Predictions of a model fitted to DFT for real and hypothetical materials:

We ran ML-r2SCAN+rVV10 with HSE06 band edges on monoclinic Ni3Sn4(100)/tetragonal LaOCl(001) (remark: this method failed a lab check) and found that its electron barrier is 1.56 eV.